Output of a DFT surrogate for possibly hypothetical materials (not calculations).

Crystal; Symmetry; Case; Method; Remark; Result
OSe5; C2; (021) slab; ML-r2SCAN+rVV10; -; ionisation energy 5.5 eV
NiRhSb; P4/nmm; -; ML-r2SCAN meta-GGA; -; unscreened plasma frequency 3.1 eV
cubic LaPt2 (111)/MoSi2-type OsAl2 (001) stack; -; -; ML-r2SCAN+rVV10; this method failed a lab check; work of separation 2.9 J m⁻²
a-Ge0.34Se0.19S0.47; -; -; ML-r2SCAN meta-GGA; a learned potential made the glass; total dielectric constant (electronic + ionic) 6.8
largely disordered CaV on amorphous HfO2 with 2 O/nm² between them; -; -; ML-r2SCAN meta-GGA; "a learned potential made the glass; this method failed a lab check"; metal gate effective work function 3.3 eV
CsPbF3; Amm2; O on F's site; ML-r2SCAN with HSE06 band edges; further charges may be stable; (0/-) CTL above the VBM 1.1 eV
amorphous Pb59Nb21Hf20 oxide; -; -; ML-r2SCAN meta-GGA; a learned potential made the glass; total dielectric constant (electronic + ionic) 22
Si0.53125Ge0.46875–MgS0.6875Se0.3125 heterointerface, strained to Si0.71875Ge0.28125 (001); -; -; ML-HSE06 + spin-orbit coupling; this method failed a lab check; conduction-band offset (MgS0.6875Se0.3125 minus Si0.53125Ge0.46875) 0.3 eV